A machine-learned model estimated all of the following values to approximate the stated functional; they are not calculations or measurements. Some random noise has been added.

At the estimated r2SCAN meta-GGA level, the film-substrate work of separation (including relaxation, with the impurity remaining on the surface where it is more stable) for gold(111) bonded to vanadium carbide (001) with N at a dose of 1.1e15 cm^-2 in between (remark: not checked against measurements) is 0.5 J/m².
Entry for Si-terminated lanthanum oxyorthosilicate (010) coated with rhodium(111), with 6.5 S atoms per square nanometre at the boundary (remark: this method failed a lab check: a work of adhesion's change between two substrates): estimated r2SCAN+rVV10 work of separation (relaxed, with the impurity staying on whichever surface gives the lower energy) = about 0.4 J/m².
Property: relaxed separation work; system: the gold(001)-on-hafnium germanate (001) interface carrying 8.5 atoms/nm² of H (remark: not checked against measurements); estimated r2SCAN meta-GGA value: 0.1 J/m².
In the estimated r2SCAN+rVV10 description of the tin(100)/polar orthorhombic hafnia-type zirconia(110) junction incorporating P at a coverage of 0.92 ML (remark: this method failed a lab check: a work of adhesion's change between two substrates), the interfacial work of separation (both surfaces relaxed, impurity retained by the one that binds it more strongly) is 0.9 J/m².
For the nickel(111)/tin dioxide (110) junction incorporating 9.3 O atoms per square nanometre (remark: this method failed a lab check: a work of adhesion's change between two substrates), the estimated r2SCAN+rVV10 relaxed separation work is 0.8 J/m².
For lithium(110) on hafnium carbide (110) with H at an areal density of 10.4 nm^-2 where the two meet (remark: not checked against measurements), the work of separation (relaxed separated slabs minus the joined interface, per unit area, with the impurity on its preferred side) expected from estimated r2SCAN meta-GGA is 2.00 J/m².
